Estimated by a model fitted to DFT

| crystal | space group | case | functional | remark | result |
|---|---|---|---|---|---|
| AlN | - | complex formed by the aluminum self-interstitial and interstitial vanadium | estimated HSE | shallow levels aren't counted | transition level (+5/+4) above Ev 1.54 eV |
| 4H-SiC | - | nearest-neighbour pair of one Mn atom in place of a host C atom and one As atom in place of a host Si atom | surrogate HSE06 | - | defect-pair binding energy for As_Si(+1) + Mn_C(-1) → As_Si–Mn_C(0) 1.32 eV |
| ferroelectric orthorhombic HfO2 | - | Cr interstitial adjacent to the Mg-on-Hf substitution | ML-predicted HSE06 | shallow levels aren't counted | CBM-referenced depth of ε(-3/-4) 0.37 eV |
| h-BN | P63/mmc | complex of the Zr-on-B substitution and C on the N sublattice at nearest-neighbour separation | ML-estimated HSE06 | shallow levels aren't counted | transition level above valence band (+1/0) 0.8 eV |
| anatase (TiO2) | - | Li-on-Ti substitution directly beside a single Cu atom replacing Ti | ML-estimated HSE06 | - | binding energy (Fermi level at mid-gap) 0.06 eV |
| quartz-type GeO2 | - | substitutional Ga on the Ge site adjacent to B substituting for Ge | surrogate HSE06 | - | binding energy (positive if they attract) (Fermi level at mid-gap) -0.6 eV |
| diamond cubic Si | Fd-3m | N on Si's site next to interstitial Cr | estimated HSE06 | shallow levels aren't counted | +1/0 ionization level above the VBM 0.23 eV |
| β-Ga2O3 | - | +5 state of the interstitial N atom | estimated r2SCAN | - | kinetic barrier to long-range diffusion 1.61 eV |
| α-Al2O3 | - | interstitial Co atom with a single O interstitial as its nearest neighbour | ML-estimated HSE06 | - | binding energy (positive if they attract) (Co_i(+1) + O_i(-2) → Co_i–O_i(-1)) 1.49 eV |
| hexagonal GaN | - | F_N substitutional defect next to La at a site normally held by Ga | ML-HSE06 | shallow levels aren't counted | transition level above valence band (+2/0) 2.5 eV |
| ZnTe | F-43m | nearest-neighbour configuration of one Na atom in an interstitial position and a single Cu atom replacing Zn | surrogate HSE06 | - | E_B (neutral) 2.45 eV |
| wurtzite ZnO | - | As on Zn's site next to Si on Zn's site | surrogate HSE06 | shallow levels aren't counted | +4/+3 thermodynamic level (from VBM) 0.6 eV |
| cubic GaSb | - | complex of gallium replacing an antimony atom and nitrogen on the antimony site | estimated HSE06 | shallow levels aren't counted | thermodynamic charge transition level (-1/-2) from the valence band 0.27 eV |
| α-SnO | - | S_O-Cu_i pair | surrogate HSE06 | - | binding energy (positive if they attract) (Fermi level at the valence band's top) 0.15 eV |
| sinoite (Si2N2O) | - | single Ta atom replacing Si immediately neighbouring Nb occupying one Si site | ML-HSE06 | shallow levels aren't counted | +1/0 level below the conduction band minimum 3.17 eV |
| monoclinic ZrO2 | P21/c | Sb_Zr substitution beside an Al atom occupying a Zr site | estimated HSE06 | shallow levels aren't counted | transition level below conduction band (+1/0) 4.47 eV |
| HfSiO4 | I41/amd | Se_O–V_O pair [+2], zircon-type | ML-HSE06 | - | migration energy 3.19 eV |
| β-Si3N4 | - | one P atom in place of a host Si atom paired with substitutional La on the Si site at nearest-neighbour distance | estimated HSE06 | shallow levels aren't counted | ε(-2/-4) above the valence band maximum 5.49 eV |
| tetragonal rutile SnO2 | - | Mg on the Sn sublattice with the Ti_Sn substitutional defect as its nearest neighbour | ML-estimated HSE06 | - | complex binding energy with E_F at mid-gap 0.36 eV |
| bulk 2H-MoS2 | - | Mn interstitial in the first coordination shell of one Mg atom in place of a host Mo atom | ML-estimated HSE06 | shallow levels aren't counted | E_C − ε(+1/0) 1.37 eV |
| zinc-blende AlAs | - | first-neighbour pair formed by S on the As sublattice and the S_As substitutional defect | ML-estimated HSE06 | - | binding energy of the neutral pair 0.13 eV |
| C | Fd-3m | O(i), q = 0, diamond-cubic | estimated r2SCAN | - | migration barrier 3.19 eV |
| ZrSiO4 | I41/amd | +4 state of Sn(i), zircon-type | ML-estimated r2SCAN | - | migration barrier 1.26 eV |
| 2H-WS2 | P63/mmc | chlorine on the sulfur site paired with substitutional zinc on the tungsten sublattice | ML-estimated HSE06 | - | binding energy of the complex formed via Cl_S(+1) + Zn_W(-3) → Cl_S–Zn_W(-2) 2.14 eV |
| cubic Sc2O3 | Ia-3 | lithium replacing a scandium atom beside aluminum on the scandium site | estimated HSE06 | - | binding energy (positive if they attract) (Fermi level at the conduction band's bottom) 0.09 eV |
| fluorite CaF2 | - | complex of Mo at a site normally held by Ca and Na substituting for Ca at nearest-neighbour separation | surrogate HSE06 | shallow levels aren't counted | transition level above valence band (+2/+1) 0.57 eV |
| germanium | - | S_Ge substitutional defect immediately neighbouring Zn substituting for Ge | ML-estimated HSE06 | - | binding energy (positive if they attract) (S_Ge(+2) + Zn_Ge(-2) → S_Ge–Zn_Ge(0)) 1.73 eV |
| SiO2 | - | interstitial Zn atom with charge +1, α-quartz | surrogate r2SCAN | - | migration barrier 0.1 eV |
| HfZrO4 | Pc | Ga at a site normally held by Zr with Ta at a site normally held by Zr as its nearest neighbour, an ordered alloy | ML-HSE06 | shallow levels aren't counted | transition level above valence band (+2/+1) 0.43 eV |
| tetragonal SrTiO3 | I4/mcm | Cu on Ti's site next to Hf on Sr's site | ML-estimated HSE06 | - | complex binding energy, Cu_Ti(-3) + Hf_Sr(+2) → Cu_Ti–Hf_Sr(-1) 0.47 eV |
| GaP | - | interstitial W atom carrying total charge +4, zinc-blende | surrogate r2SCAN | - | kinetic barrier to long-range diffusion 1.98 eV |
| hexagonal La2O3 | - | As on the O sublattice adjacent to the Ag_La substitutional defect | surrogate HSE06 | - | binding energy of the complex formed via Ag_La(0) + As_O(+5) → Ag_La–As_O(+5) 3.38 eV |